Estimates, from a fitted model

For each compound: ML-estimated Debye temperature [kelvins]; ML-estimated modulus of rigidity [GPa]; ML-estimated incompressibility [GPa]
Nb₀.₈₈Ti₀.₁₂ | 266 34.0 160
Mg₂As₇Rh₁₂ | 293 57 173
Cr₀.₆Ru₀.₄ | 457 97 232
Pr2Fe2Ge2C | 320 53 109
GaNbCuVZr | 350 67 146
CaCeP | 266 29.6 49.2
Ba₂Cr₃(SbO)₂ | 254 37.2 62
Sr₂O₁₃ | 263 11.2 25.3
Sc2GaN [P63/mmc] | 527 81 124
TmSi₂Te₂ | 222 24.2 38.1
TiB₂Ru₃ | 523 145 295
Ag10Mg2Sb4S13 [I-43m] | 167 11.8 37.3
Bi₂Rh₃.₁₅As₀.₃₅S₂ | 214 36.1 104
Tm₂CdSi₂ | 331 61 91
ErCoC₂ | 463 96 177
GeMnP₂ | 368 34.8 70
Sr₂Mn₂CuP₂O₂ [I4/mmm] | 311 51 74
Ca₇Cr₃Sb₈ | 233 26.7 45.9
Hf4Cr2O | 268 70 160
YAgAs₂ [P4/nmm] | 281 41.0 85
Sr₂TeBr₈ | 141 7.8 18.3
Co₉Cu₁₀Sn₃P₁₅Au₆ | 300 53 133
MnGe₃ | 367 56 87
CaO₂ | 556 56 109
AlSb₀.₉P₀.₁ | 304 32.1 60
NiAs2Ru2 | 316 67 175
Zn0.26Mn0.74Ga2Se4 | 236 21.8 44.5
InSi3Ru | 403 65 127
DyP₂Rh₄ [P4₂/mnm] | 331 73 193
BaSe2P4 | 217 15.7 26.1
Li₄Sr(NH₂)₆ [C222₁] | 458 18.8 25.9